Estimated by a model fitted to DFT

With ML-DFT-HSE06, we obtain for the (Cl_C + Nᵢ) complex in 4H-SiC (P6₃mc, #186) (remark: shallow levels aren't counted) a donor level (1+/0) above E_v of 2.46 eV.

With ML-estimated DFT-HSE06, we obtain for Sn on Al's site next to interstitial Mn in wurtzite AlN (P63mc) (remark: shallow levels aren't counted) an acceptor level (0/1-) above E_v of 4.39 eV.

With estimated DFT-HSE06, we obtain for the (Re_Si + Cuᵢ) complex in alpha-quartz SiO₂ (remark: shallow levels aren't counted) a double donor level (2+/1+) above E_v of 2.92 eV.

With estimated DFT-HSE06, we obtain for As on O's site next to W on Hf's site in HfO2 (Pca21) (remark: shallow levels aren't counted) a transition level (7+/5+) above E_v of 1.31 eV.